Neural-network predictions for possibly hypothetical materials (not simulated directly).

With ML-r2SCAN, we obtain for Se2Au4GeBi3 in P-42m a formation energy of -0.04 eV per atom.
With ML-r2SCAN+rVV10, we obtain for Li2HfTe3 in C2/m a formation energy of -1.10 eV per atom.